Output of a DFT surrogate for possibly hypothetical materials (not simulated directly).

With ML-r²SCAN+rVV10, we obtain for a Fe (110) coating on LaScO3 (001) (remark: this method failed a lab check) a work of separation of 1.8 J/m².